Surrogate-model predictions

Q: What does estimated HSE give for silver replacing aluminum adjacent to an interstitial potassium atom in AlN?
A: The binding energy (positive = bound) for n-type limit, E_F = E_c is 1.41 eV.

Q: What does ML-HSE give for a substitutional sodium atom adjacent to a single vacancy in cubic diamond (C) (remark: shallow levels aren't counted)?
A: The charge-state transition level (-3/-2) referenced to the VBM is 4 eV.

Q: What does surrogate HSE give for Ge migration by the vacancy mechanism in CaF2 [Fm-3m] (fluorite-type, on Ca's site, paired with a vacancy of Ca, charge -2)?
A: The migration barrier is 1.72 eV.

Q: What does surrogate HSE give for bromine replacing nitrogen adjacent to zinc replacing boron in h-BN [P6_3/mmc] (remark: shallow levels aren't counted)?
A: The charge-state transition level (-1/+1) referenced to the VBM is 4.44 eV.

Q: What does ML-predicted HSE give for Si on Hf's site next to interstitial C in monoclinic HfO2 [P21/c]?
A: The binding energy (positive = bound) for Si_Hf[-2] + C_i[-2] -> (Si_Hf-C_i)[-4] is 0.85 eV.

Task: estimate the ML-HSE result for In on Sn's site next to interstitial Mn in rutile SnO2 [P42/mnm].
Answer: binding energy (positive = bound) for In_Sn[-1] + Mn_i[+3] -> (In_Sn-Mn_i)[+2] 1.75 eV

Q: What does ML-predicted HSE give for Ta on Sc's site next to interstitial Na in cubic Sc2O3 [Ia-3] (remark: shallow levels aren't counted)?
A: The charge-state transition level (-1/+1) referenced to the VBM is 5.09 eV.

Q: What does ML-HSE give for strontium replacing gallium adjacent to tungsten replacing gallium in monoclinic Ga2O3 (remark: shallow levels aren't counted)?
A: The acceptor ionization energy (-1/0) is 3.95 eV.

Q: What does ML-predicted HSE give for phosphorus replacing silicon adjacent to an interstitial chromium atom in beta-Si3N4?
A: The binding energy (positive = bound) for P_Si[-3] + Cr_i[0] -> (P_Si-Cr_i)[-3] is 2.48 eV.

Q: What does ML-predicted HSE give for niobium replacing aluminum adjacent to an interstitial hydrogen atom in sapphire (Al2O3)?
A: The binding energy (positive = bound) for Nb_Al[0] + H_i[-1] -> (Nb_Al-H_i)[-1] is 1.3 eV.

Task: estimate the ML-estimated HSE result for Sn on Si's site next to interstitial K in diamond cubic Si [Fd-3m].
Answer: binding energy (positive = bound) for Sn_Si[0] + K_i[+1] -> (Sn_Si-K_i)[+1] 0.1 eV

Task: estimate the ML-estimated HSE result for scandium replacing zinc adjacent to zirconium replacing zinc in zinc blende ZnS.
Answer: binding energy (positive = bound) for Sc_Zn[+1] + Zr_Zn[+2] -> (Sc_Zn-Zr_Zn)[+3] -0.68 eV